Machine-learning estimates, not calculations

orthorhombic HfO2 (Pca21, no. 29), La–Mn defect pair (La_Hf–Mn_i) by ML-HSE06 (remark: shallow levels aren't counted) -> transition level above valence band (-1/-2) 4.71 eV